Estimates for ideal, clean interfaces

{"compound": "CaI2(0001) (P-3m1)/CdCl2(0001) (R-3m)", "method": "ML-estimated r²SCAN+rVV10", "work of separation [J/m²]": 0.15}
{"compound": "MnAs(10-10) (P63/mmc)/CrO2(110) (P42/mnm)", "method": "ML-estimated r²SCAN+rVV10", "work of separation [J/m²]": 1.21}
{"compound": "Hf5Al3N(10-10) (P63/mcm)/Ti3AlN(110) (Pm-3m)", "method": "ML-estimated r²SCAN+rVV10", "work of separation [J/m²]": 3.69}
{"compound": "Re(10-10) (P63/mmc)/ZrS3(001) (P21/m)", "method": "ML-estimated r²SCAN+rVV10", "remark": "this method failed a lab check: work of separation", "work of separation [J/m²]": 2.24}